Surrogate-model predictions

Calculations on the 1NN complex of F occupying one O site with one Be atom in place of a host Al atom in α-Al2O3 with ML-HSE06 yield a binding energy (positive if they attract) (Be_Al(-1) + F_O(-1) → Be_Al–F_O(-2)) of 0.14 eV. With surrogate HSE06, we obtain for a nitrogen interstitial beside iron at a carbon site in 4H-SiC (remark: shallow levels aren't counted) an energy of the +2/+1 transition above the valence band top of 0.25 eV.